Zr2Pd3Zn (R-3m), (10-11) surface by ML-r2SCAN => surface energy 1.69 J/m2